Surrogate-model predictions

According to ML-r2SCAN+rVV10, Fd-3m NdPt2(110) on I41/amd Mo2N(100) has a work of interfacial separation of 3.08 J/m².
At the ML-r2SCAN+rVV10 level, P43212 Y2Ge2O7(001) on F-43m InSb(110) shows a work of interfacial separation of 0.77 J/m².
According to ML-r2SCAN+rVV10, P63/mmc Ta2GaC(0001) on P63/mcm Nb5N6(0001) has a work of interfacial separation of 2.51 J/m².
According to ML-r2SCAN+rVV10, a film of P4/mmm TaRu (111) on Fm3̄m CaF₂ (111) (remark: this method failed a lab check: work of separation) has a work of interfacial separation of 0.95 J/m².
According to ML-r2SCAN+rVV10, a film of Pm3̄m RuAl (110) on Fm3̄m Pt (100) has a work of interfacial separation of 4.71 J/m².
According to ML-r2SCAN+rVV10, a film of Pnma Ir₂Si (001) on Fd3̄m SrPd₂ (100) has a work of interfacial separation of 2.78 J/m².
At the ML-r2SCAN+rVV10 level, a film of Pm3̄m MgPd (100) on F4̄3m TmNiSb (100) (remark: this method failed a lab check: work of separation) shows a work of interfacial separation of 2.62 J/m².
According to ML-r2SCAN+rVV10, a film of P6₃/mmc WB₂ (0001) on P3̄m1 CaMg₂As₂ (0001) (remark: this method failed a lab check: work of separation) has a work of interfacial separation of 1.86 J/m².
At the ML-r2SCAN+rVV10 level, Al (111)/α-MoB-structured WB (112) (remark: this method has passed no lab check, and failed one on pairs that react) shows a work of separation (WoS) of 2.93 J/m².
At the ML-r2SCAN+rVV10 level, a film of R3̄c Ni₃C (011̄2) on Im3̄m Ra (110) shows a work of interfacial separation of 2.1 J/m².
At the ML-r2SCAN+rVV10 level, F-43m BN(100) on Fm-3m MgS(100) shows a work of interfacial separation of 2.12 J/m².
According to ML-r2SCAN+rVV10, I4/mcm W5Si3(110) on P63/mmc Ru(10-10) has a work of interfacial separation of 5.38 J/m².